Estimates for ideal, clean interfaces

formula  theory  remark  work of separation [J/m²]
rhombohedral MgCN2(01-12) on top of orthorhombic OsAs2(010)  surrogate r2SCAN+rVV10  -  0.39
FeB-type TiB(001) on top of tetragonal Ti5Si4(101)  surrogate r2SCAN+rVV10  -  4.53
orthorhombic NiSi(001) on top of hexagonal Mo2GaC(10-12)  surrogate r2SCAN+rVV10  -  2.99
LiNbO3(11−20) (lithium niobate type) covered by Ba(110)  surrogate r2SCAN+rVV10  this method failed a lab check: a work of adhesion's change between two substrates  1.48
rhombohedral NaHoS2(10-14) on top of tetragonal AgLaOS(102)  surrogate r2SCAN+rVV10  -  1.02
TiSi2(001) (C54 structure) covered by La(111)  surrogate r2SCAN+rVV10  this method has passed no lab check, and failed one on pairs that react  2.55
cubic SrO(100) on top of inverse perovskite K3AuO(100)  surrogate r2SCAN+rVV10  -  0.36
MgCu2-type YNi2(110) on top of rhombohedral RbLuSe2(0001)  surrogate r2SCAN+rVV10  this method failed a lab check: work of separation  0.34
monoclinic Pd7Se2(001) on top of rhombohedral B13C2(01-12)  surrogate r2SCAN+rVV10  -  3.76
Pm-3m LuMg(111) on P213 CoSi(111)  surrogate r2SCAN+rVV10  -  3.45
orthorhombic Sr2SnS4(100) on top of tetragonal CuInSe2(110)  surrogate r2SCAN+rVV10  -  0.53
SrO(001) (rock salt type) covered by Sc(0001)  surrogate r2SCAN+rVV10  this method failed a lab check: a work of adhesion's change between two substrates  1.23
tetragonal LaOCl(001) on top of hexagonal MnTe(0001)  surrogate r2SCAN+rVV10  -  0.22
Fm-3m Al(110) on Im-3m Ta(100)  surrogate r2SCAN+rVV10  -  3.82
tetragonal BaS3(001) on top of rhombohedral RbTmS2(0001)  surrogate r2SCAN+rVV10  -  0.34
tetragonal Pt3Ge(112) on top of rhombohedral Sb(0001)  surrogate r2SCAN+rVV10  -  1.59
P-3m1 Ag2F(01-11) on Pm-3m ZrIr3(100)  surrogate r2SCAN+rVV10  -  3.06
full-Heusler Co2FeAl(110) on top of tetragonal CuAu(110)  surrogate r2SCAN+rVV10  -  3.36
cubic VN(100) on top of cubic FeCo(110)  surrogate r2SCAN+rVV10  -  3.11
cubic ScNiSb(110) on top of tetragonal CuGaS2(110)  surrogate r2SCAN+rVV10  -  1.36
Fm-3m LaH2(111) on P4/mmm MnAl(001)  surrogate r2SCAN+rVV10  -  1.88
hexagonal Nb2GaC(0001) on top of trigonal SrMg2Sb2(0001)  surrogate r2SCAN+rVV10  this method failed a lab check: work of separation  2.2
trigonal Ta2C(01-11) on top of trigonal MgCl2(0001)  surrogate r2SCAN+rVV10  this method failed a lab check: work of separation  0.31
MoO2(−101) (tugarinovite type) covered by Os(0001)  surrogate r2SCAN+rVV10  this method has passed no lab check, and failed one on pairs that react  1.58
3C-Ag(110) on top of layered hexagonal MgMoN2(10-10)  surrogate r2SCAN+rVV10  this method failed a lab check: work of separation  1.41
orthorhombic Ru2Si(001) on top of cementite-type Cr3C(011)  surrogate r2SCAN+rVV10  -  5.13
Pm-3m HoHg(110) on Fm-3m TiC(100)  surrogate r2SCAN+rVV10  -  2.3
hexagonal Zr(0001) on top of orthorhombic YGe(001)  surrogate r2SCAN+rVV10  -  2.64
cubic MgPd(111) on top of hexagonal NbB2(10-11)  surrogate r2SCAN+rVV10  -  2.63
α-Tl(10-10) on top of rhombohedral LiCoO2(10-14)  surrogate r2SCAN+rVV10  this method failed a lab check: work of separation  0.76
3C-Ag(100) on top of cubic SrTiO3(110)  surrogate r2SCAN+rVV10  this method failed a lab check: work of separation  0.8
cubic TaC(100) on top of cubic NaBr(100)  surrogate r2SCAN+rVV10  this method failed a lab check: work of separation  0.43